Machine-learning estimates, not calculations

[estimated r²SCAN+rVV10] NbSb2(10-1) with a Ta(110) overlayer: separation work = 2.64 J m-2
[estimated r²SCAN+rVV10] Pnma Cr3C2(100) on P63mc MoN(10-10): separation work = 4.64 J m-2